formula	space group	system	theory	remark	result
Co3Ir/a-HfSiO4 gate stack, with 2 O/nm² at the interface	-	-	ML-DFT (r2SCAN)	a learned potential made the glass; this method failed a lab check	effective work function 5.02 eV
WP (101) surface	Pnma	-	ML-RPBE	-	adsorption energy of H by RPBE -0.74 eV
La3AlO6	Cmc21	C-for-O substitution	ML-hybrid DFT (HSE06)	further charges may be stable	transition level above valence band (+1/0) 3.07 eV
In4CuPt12Au	I4/mmm	-	ML-DFT (r2SCAN)	-	formation energy -0.36 eV per atom
Ba2InTiS5 (001) surface	Cmc21	from the bulk band edges	ML-hybrid DFT (HSE06)	-	ionization potential 5.10 eV
Sr3HfGe4F26	P312	-	ML-DFT (r2SCAN)	-	hole mass 36 m_e
cubic SnWO4	-	-	ML-r2SCAN+U	-	predicted band gap 3.91 eV
Cs6InSb3	P21/m	(10-1) surface	ML-r2SCAN+rVV10	-	ionization potential 1.91 eV